Sc$_{8}$Zn$_{2}$CuAuC$_{4}$ (space group P-6m2) by ML-DFT-r2SCAN => lowest bulk plasmon energy 12.4 eV
Na$_{2}$Y$_{8}$MgCu$_{4}$ (space group Ama2) by ML-DFT-r2SCAN => lowest bulk plasmon energy 11.5 eV
CaTiIn (space group Pnma) by ML-DFT-r2SCAN => lowest bulk plasmon energy 12.3 eV
SnIr$_{11}$Al (space group C2/m) by ML-DFT-r2SCAN => lowest bulk plasmon energy 21.9 eV
Pd$_{6}$Mg$_{5}$Sn (space group Immm) by ML-DFT-r2SCAN => lowest bulk plasmon energy 13.7 eV
Sr$_{2}$MgNiZn$_{6}$ (space group Pmma) by ML-DFT-r2SCAN => lowest bulk plasmon energy 11.1 eV
BaLa$_{5}$S$_{4}$N (space group Pmmn) by ML-DFT-r2SCAN => lowest bulk plasmon energy 9.5 eV
CrIn$_{12}$Ga$_{3}$Pd$_{2}$ (space group P4$_{3}$32) by ML-DFT-r2SCAN => lowest bulk plasmon energy 12.1 eV
Ti$_{9}$Co$_{8}$Cu$_{3}$Ir$_{4}$ (space group Amm2) by ML-DFT-r2SCAN => lowest bulk plasmon energy 13.7 eV
La$_{3}$Pt$_{5}$ (space group P3m1) by ML-DFT-r2SCAN => lowest bulk plasmon energy 11.6 eV
Sc$_{9}$InAg$_{3}$IrRh$_{6}$ (space group Immm) by ML-DFT-r2SCAN => lowest bulk plasmon energy 11.7 eV
Sr7In3Ir10Pd3Au12 (space group P63mc) by ML-DFT-r2SCAN => lowest bulk plasmon energy 11.6 eV